Within ML-HSE06+D3, AuInP$_2$S$_6$ (space group P$\bar{3}$1c, No. 163) is found to have a formation energy per atom of -0.34 eV/atom.

Within ML-r2SCAN, V$_2$CaIr (space group Fm$\bar{3}$m, No. 225) is found to have a formation energy per atom of -0.15 eV/atom.

Zr$_3$Zn$_2$In (space group P4/mmm, No. 123) was studied in ML-r2SCAN, where its formation energy per atom equals -0.32 eV/atom.

Within ML-r2SCAN, CaMgAu$_4$ (space group F$\bar{4}$3m, No. 216) is found to have a formation energy per atom of -0.53 eV/atom.

Within ML-r2SCAN, Zn3Ga2 (space group Immm) is found to have a formation energy per atom of 0.11 eV/atom.

Within ML-r2SCAN, Zr$_7$Tl$_2$C$_6$ (space group R$\bar{3}$m, No. 166) is found to have a formation energy per atom of -0.84 eV/atom.

ordered K$_{1.5}$Na$_{0.5}$CrO$_4$ (space group C2/c, No. 15) was studied in ML-r2SCAN, where its formation energy per atom equals -2.14 eV/atom.

Within ML-HSE06, ordered Ba$_{0.5}$Sr$_{0.5}$Au$_2$O$_4$ (space group I$\bar{4}$, No. 82) is found to have a formation energy per atom of -0.99 eV/atom.